Neither calculated nor measured, every value below is a machine-learned model's estimate of what the named method would find. Some random noise has been added.

Q: What is the surrogate HSE06 pair binding energy for Al occupying one Ge site and substitutional In side by side in Ge (remark: all defects neutral)? A: 0.0 eV.
In surrogate HSE06, the incremental interstitial binding energy associated with an extra Mn atom between lattice sites trapped by the TeV cluster in Si (remark: all defects neutral) is 2.83 eV.
Question: For the Te-on-Ge substitution at the junction of Hf3Si2 and Ge(111) (remark: an idealized interface), what is the bulk-to-interface segregation energy in surrogate r2SCAN? Answer: -2.68 eV.
For B on the Ge sublattice and the Sn-on-Si substitution in adjacent positions in the SiGe, ordered as zinc blende (the real alloy is random) lattice, the neutral complex binding energy at the surrogate HSE06 level of theory is 0.1 eV.
We report the surrogate HSE06 stepwise interstitial binding energy for silicon containing C at an interstitial site attached to the Ge2V cluster (remark: all defects neutral) as 5.64 eV.
Entry for Pt(001) in contact with monoclinic tungsten trioxide-type WO3(010) across an interface containing 7.2 atoms of Mn per square nanometre (remark: this method failed a lab check: a work of adhesion's change between two substrates): surrogate r2SCAN+rVV10 work of separation = 1.6 J/m².
[surrogate HSE06] The binding energy (energy released when two neutral defects form a neutral pair) for Al at a site normally held by Si as a nearest neighbour of Ru at a site normally held by Si in Si (Fd-3m) is 0.41 eV.
Here the relaxed work of adhesion for the CoAl(110)/rutile-type TiO2(101) boundary decorated with 6.0 Mg atoms per square nanometre (remark: not checked against measurements) is given by surrogate r2SCAN as about 1.5 J/m².
What does surrogate r2SCAN give for the work of separation of the Au(111)/SnO2(110) (rutile structure) stack with N at a coverage of 1/4 ML between the layers (remark: not checked against measurements)? 0.2 J/m².
Surrogate HSE06 | substitutional Bi on the W site in the first coordination shell of one Cd atom in place of a host W atom in monolayer WSe2 | neutral binding energy (referenced to the two isolated neutral defects, positive if pairing is favoured) | 1.6 eV
Evaluating the neutral-state binding energy for the nearest-neighbour configuration of interstitial Sc and Zr at a site normally held by Ti in anatase TiO2 with surrogate HSE06 gives 0.5 eV.
The surrogate r2SCAN value of the interfacial work of separation (both surfaces relaxed, impurity retained by the one that binds it more strongly) for Li2SiO3(100) (lithium metasilicate structure) coated with Ir(001), with F at 1/4 monolayer coverage at the boundary (remark: not checked against measurements) is 0.07 J/m².
[surrogate HSE06] The pair binding energy (energy of the isolated neutral defects minus that of the neutral pair) for an empty As lattice site as a nearest neighbour of the Ge-on-Ga substitution in In0.5Ga0.5As, with In and Ga in alternate (001) planes (the real alloy is mostly random) is 0.7 eV.
